Crystal  Symmetry  System  Theory  Remark  E(+/0) - E_VBM [eV]
SrAl2S4  Fddd  Al on Sr's site  ML-HSE06 hybrid DFT  further charges may be stable  2.2
Cs3HgGe3P8  R32, No. 155  P on the Ge site  ML-r2SCAN with HSE06 band edges  further charges may be stable  1.3
YIn7Bi8O24  P-4, No. 81  O on the In site  ML-r2SCAN+rVV10 with HSE06 band edges  further charges may be stable  0.9
Hf2CO2  P-3m1  interstitial C  ML-r2SCAN with HSE06 band edges  further charges may be stable  0.9
Sr2GaSiP  P2_1/m, No. 11  Ho substituting for Sr  ML-r2SCAN+rVV10 with HSE06 band edges  further charges may be stable; 4f levels left out  0.4
AlS3O9Cl3  P-3  interstitial Cl  ML-r2SCAN with HSE06 band edges  further charges may be stable  2.3
Al7Cd8GaBi8Te8  Pmn21  Fe on Bi's site  ML-HSE06 hybrid DFT  further charges may be stable  0.0
Bi2Te3  C2/m  interstitial H  ML-HSE06 hybrid DFT  further charges may be stable  0.5
MgAl2GeAs4  C2/m, No. 12  Cr substituting for Mg  ML-r2SCAN with HSE06 band edges  further charges may be stable  0.4
CaF2  Pnma  interstitial Li  ML-HSE06 hybrid DFT  further charges may be stable  8.9
Ba3WO6 (tribarium tungstate)  P1, No. 1  O on the Ba site  ML-r2SCAN with HSE06 band edges  further charges may be stable  1.3
CaGeN2  P2_12_12_1, No. 19  Ca monovacancy  ML-r2SCAN with HSE06 band edges  further charges may be stable  0.6
YZnAsO  P4/nmm  V on Y's site  ML-DD-RSH-CAM  further charges may be stable  0.0
Sr10Ta7NbO30  P-1, No. 2  Ta monovacancy  ML-r2SCAN with HSE06 band edges  further charges may be stable  0.9
ZnBi2Se4  Fd-3m, No. 227  Bi self-interstitial  ML-r2SCAN with HSE06 band edges  further charges may be stable  1.0
RbTaWO6  Pnma, No. 62  O on the Rb site  ML-DD-RSH-CAM  further charges may be stable  2.5
Al4SiC4  P6_3mc, No. 186  C monovacancy  ML-HSE06 hybrid DFT  further charges may be stable  1.7
CdZn4Se5  R3m, No. 160  Al substituting for Zn  ML-HSE06 hybrid DFT  further charges may be stable  1.9
MgCd3O4  P-43m  interstitial O  ML-HSE06 hybrid DFT  further charges may be stable  0.8
Sr4Al2Si2O11  C2  O vacancy  ML-HSE06 hybrid DFT  further charges may be stable  4.1
LiCuF4  P212121  Cr on Cu's site  ML-HSE06 hybrid DFT  further charges may be stable  1.9
InSb  F-43m  Sn on In's site  ML-DD-RSH-CAM  further charges may be stable  0.4
Li4BaAs2  R-3m, No. 166  Ba on the Li site  ML-DD-RSH-CAM  further charges may be stable  1.5